Throughout this document, values are a machine-learned model's estimates of what the named functional would produce, not calculations or measurements. Some random noise has been added.

Within estimated HSE06, the defect binding energy (pair and separate parts all uncharged, positive means bound) for Ge containing Nb at an interstitial site and the Co_i defect as nearest neighbours comes to 1.6 eV.
The value we adopt for the estimated HSE06 binding energy (drop in energy from two distant neutral defects to one neutral pair) of the nearest-neighbour pair of the Au_Si substitutional defect and the S_Si substitutional defect in silicon is 1.9 eV.
This section concerns Ge with the Y-on-Ge substitution sitting right next to an interstitial Al atom (remark: all defects neutral), whose pair binding energy in estimated HSE06 is 3.4 eV.
As for an extra Sc atom between lattice sites in the first coordination shell of the Hf-on-Ge substitution in SiGe, ordered as zinc blende (the real alloy is random), the binding energy (drop in energy from two distant neutral defects to one neutral pair) with estimated HSE06 comes out at 0.98 eV.
The estimated HSE06 number for the pair binding energy (neutral charge states, negative if unbound) of the Ru_i defect with a single Hf interstitial as its nearest neighbour in SiGe is 1.28 eV.
Note on the vacancy-centred Sn4V cluster in germanium after capturing the Fe_i defect (remark: all defects neutral): incremental interstitial binding energy with estimated HSE06 is about 1.92 eV.
Estimated HSE06 interstitial binding energy (relative to the existing neutral cluster and a distant neutral interstitial, positive if bound) for the Mo_i defect bound to a complex of one vacancy and two N on adjoining lattice sites in germanium: 4.0 eV.
Q: What is the estimated HSE06 complex binding energy (sum of the two neutral formation energies minus that of the neutral pair) for one Pt atom in an interstitial position paired with a single Ni atom replacing Ge at nearest-neighbour distance in SiGe, ordered as zinc blende (the real alloy is random)? A: 1.36 eV.
The value we adopt for the estimated HSE06 neutral-state binding energy of a complex of Mo occupying one Si site and substitutional Co on the Si site at nearest-neighbour separation in Si (Fd-3m) is about 1.56 eV.
With exchange and correlation described by estimated HSE06, the capture energy (drop in energy on adding one neutral interstitial to the neutral cluster) for an extra B atom between lattice sites added to a monovacancy with three Si substituted in its first shell in germanium is 6.2 eV.
Property: pair binding energy (neutral charge states, negative if unbound); system: the Ta-on-Si substitution and the As-on-Si substitution on neighbouring sites in SiGe, ordered as zinc blende (the real alloy is random); estimated HSE06 value: about 0.4 eV.
When an interstitial Li atom with the Au-on-Si substitution as its nearest neighbour in SiGe, ordered as zinc blende (the real alloy is random) is treated with estimated HSE06, the binding energy (drop in energy from two distant neutral defects to one neutral pair) is 1.3 eV.
The table lists the estimated HSE06 defect binding energy (pair and separate parts all uncharged, positive means bound) for the Na_Si substitutional defect as a nearest neighbour of one Na atom in an interstitial position in SiGe, ordered as zinc blende (the real alloy is random) as about 2.17 eV.
Based on estimated HSE06, the defect-defect binding energy for C at an interstitial site immediately neighbouring the Pd interstitial in SiGe (F-43m) (remark: all defects neutral) is estimated at 1.3 eV.
Estimated HSE06 | SiGe, ordered as zinc blende (the real alloy is random) containing Zn substituting for Ge and interstitial B as nearest neighbours | pairing energy (isolated neutral defects minus neutral pair, positive if bound) | 2.38 eV
This section concerns a complex of Cr substituting for Ge and one B atom in place of a host Ge atom at nearest-neighbour separation in SiGe, ordered as zinc blende (the real alloy is random) (remark: all defects neutral), whose defect-defect binding energy in estimated HSE06 is -0.16 eV.
We report the estimated HSE06 stepwise interstitial binding energy for one Ag atom in an interstitial position bound to a single As3V defect in germanium (remark: all defects neutral) as 3.10 eV.
